In place of calculations or measurements, all entries below give a machine-learned model's estimate of what the named method would yield. Some random noise has been added.

Note on the Pb(111)-on-La2SiO5(100) (X1 oxyorthosilicate structure) interface carrying 0.80 ML of F (remark: not checked against measurements): work of separation (relaxed, with the impurity staying on whichever surface gives the lower energy) with surrogate r2SCAN is 0.86 J/m2.
Property: film-substrate work of separation (including relaxation, with the impurity remaining on the surface where it is more stable); system: AgMg(110)/TiSi-ended Mn5Si3-type Ti5Si3(10-11) with 9.0 N atoms per square nanometre between film and substrate (remark: this method has passed no lab check, and failed one on pairs that react); surrogate r2SCAN+rVV10 value: 1.4 J/m².
In the surrogate r2SCAN description of a film of Ta(110) on FeB-type TiB(101) with H at 1/3 monolayer coverage at the interface (remark: not checked against measurements), the work of separation (relaxed separated slabs minus the joined interface, per unit area, with the impurity on its preferred side) is about 4.9 J/m².
With exchange and correlation described by surrogate r2SCAN, the relaxed interfacial work of separation for Mo(110) bonded to Mo2N(001) (anti-anatase structure) with 2/3 ML of F in between (remark: not checked against measurements) is 1.2 J/m².
Property: relaxed work of separation (impurity left on the energetically preferred surface); system: the Cu(111)-on-SiO2(101) (α-cristobalite structure) interface carrying 6.1 atoms of C per square nanometre (remark: not checked against measurements); surrogate r2SCAN value: about 0.1 J/m².
The surrogate r2SCAN number for the interfacial work of separation (both surfaces relaxed, impurity retained by the one that binds it more strongly) of ilmenite-type MgTiO3(10-14) covered first with 8.0 atoms of B per square nanometre and then with Nb(110) (remark: not checked against measurements) is 1.1 J/m².
Method: surrogate r2SCAN; property: relaxed separation work (lower of the values for leaving the impurity on the film or on the substrate); structure: the Bi(0001)-on-NiSi(111) (MnP structure) interface carrying P at 5.3 atoms per nm² (remark: not checked against measurements); value: 0.2 J/m2.
For the Fe(110)/B-ended aluminium diboride-type TiB2(0001) stack with Cl at 9.5 atoms per nm² between the layers (remark: not checked against measurements), surrogate r2SCAN gives the relaxed film-substrate work of separation as about 0.4 J/m2.
Surrogate r2SCAN relaxed work of adhesion for the interface between Sb(0001) and Nb-ended NbB2(0001) (aluminium diboride structure) containing 9.2e14 atoms/cm² of F (remark: not checked against measurements): about 0.19 J/m2.
We report the surrogate r2SCAN+rVV10 relaxed separation work (lower of the values for leaving the impurity on the film or on the substrate) for Bi(0001) bonded to Sc-ended ScB2(0001) (aluminium diboride structure) with 7.2 atoms/nm² of C in between (remark: this method has passed no lab check, and failed one on pairs that react) as 0.9 J/m2.
The surrogate r2SCAN result for the interfacial work of separation of the interface between Pb(111) and HfGeO4(112) (scheelite structure) containing Mn at an areal density of 9.3 nm^-2 (remark: not checked against measurements) is 1.0 J/m2.
The surrogate r2SCAN+rVV10 functional places the relaxed work of separation (impurity left on the energetically preferred surface) for Cr(110) on Ta2O5(111) (B-type pentoxide structure) with 0.56 ML of Si trapped beneath the film (remark: this method failed a lab check: a work of adhesion's change between two substrates) at 1.0 J/m².
Within surrogate r2SCAN, the relaxed interfacial work of separation for Sr(001) bonded to SnO(001) (litharge structure) with S at 0.50 monolayer coverage in between (remark: not checked against measurements) comes to 0.57 J/m².
